Properties predicted by machine learning for materials that may not exist (not first-principles results):

Crystal; Functional; Remark; Work of separation [J/m²]
Ni3Se2 (10-11) (R32)/YCuS2 (100) (Pnma) junction; ML-r2SCAN+rVV10; this method failed a lab check; 0.64
ScAl3 (110) (Pm-3m)/TiSi2 (001) (Fddd) junction; ML-r2SCAN+rVV10; this method failed a lab check; 2.77
R-3m Ca2PI(0001) on Fd-3m Ge(110), fit 3; ML-r2SCAN+rVV10; this method failed a lab check; 0.32
ZrSi2 (010) (Cmcm)/CdP2 (100) (Pna21) junction; ML-r2SCAN+rVV10; this method failed a lab check; 1.62
Ge (110) (Fd-3m)/AlGa3N4 (010) (Cm) [wurtzite (11-20)] junction; ML-r2SCAN+rVV10; this method failed a lab check; 1.59
ZrS (001) (P4/nmm)/AgLaOS (001) (P4/nmm) junction; ML-r2SCAN+rVV10; this method failed a lab check; 0.97
SrO (100) (Fm-3m)/Ca2GeO4 (100) (Pnma) junction; ML-r2SCAN+rVV10; this method failed a lab check; 0.94
AuZn (110) (Pm-3m)/Bi2MgO6 (110) (P42/mnm) junction; ML-r2SCAN+rVV10; this method failed a lab check; 3.31
NbIr3 (100) (Pm-3m)/Cu2ZnSnS4 (001) (I-4) junction, lattice match 3; ML-r2SCAN+rVV10; this method failed a lab check; 3.22
PtIn2 (110) (Fm-3m)/Bi2Al4O9 (100) (Pbam) junction; ML-r2SCAN+rVV10; this method failed a lab check; 0.73
BaO (100) (Fm-3m)/AuZn (111) (Pm-3m) junction, lattice match 4; ML-r2SCAN+rVV10; this method failed a lab check; 1.23
MgH2 (101) (P42/mnm)/InGaO3 (0001) (P63/mmc) junction; ML-r2SCAN+rVV10; this method failed a lab check; 1.54
R-3c LaAlO3(0001) on F-43m InSb(110); ML-r2SCAN+rVV10; this method failed a lab check; 0.52
Sr3V2O8 (0001) (R-3m)/Fe2O3 (0001) (R-3c) junction; ML-r2SCAN+rVV10; this method failed a lab check; 1.86
Mo5Ge3 (100) (I4/mcm)/CuI (10-10) (P63mc) junction; ML-r2SCAN+rVV10; this method failed a lab check; 1.38
TaB2 (0001) (P6/mmm)/Zn2PN3 (100) (Cmc21) junction; ML-r2SCAN+rVV10; this method failed a lab check; 2.54